README: all listed values are machine-learned estimates of what the stated method would give and should not be cited as calculations or measurements. Some random noise has been added.

Evaluating the best-site segregation energy for Ag at an interstitial site where a-Sc0.8Y0.2O1.5 meets Si (001) (remark: an idealized interface; a learned potential made the glass) with surrogate r2SCAN meta-GGA gives -1.3 eV.
With surrogate HSE06 hybrid DFT, the pairing energy (neutral defects, positive = bound) for a complex of an interstitial ruthenium atom and an interstitial silver atom (Ru_i–Ag_i) in elemental silicon-I is about 0.7 eV.
System: Ti-terminated Ti2AlN (0001) (211 MAX type) covered first with a sheet density of 5.2e14 S atoms per cm² and then with Nb (110) (remark: not checked against measurements); functional: surrogate r2SCAN meta-GGA; separation energy per unit area (after relaxation, impurity kept on the side that minimizes the energy): 2.54 J m-2.
Result for the InZn3V cluster in diamond cubic elemental silicon (Fd$\bar{3}$m), surrogate HSE06 hybrid DFT level, total neutral-cluster binding energy: 6.60 eV.
Method: surrogate HSE06 hybrid DFT; property: association energy (> 0 is attractive) for neutral pair from neutral constituents; structure: the Ca-H pair (Ca_Al–H_O) in corundum (alumina); value: 1.41 eV.
The value we adopt for the surrogate HSE06 hybrid DFT binding energy of the first-neighbour pair formed by H occupying one S site and the H_S substitutional defect in single-layer MoS2 (remark: all defects neutral) is 0.48 eV.
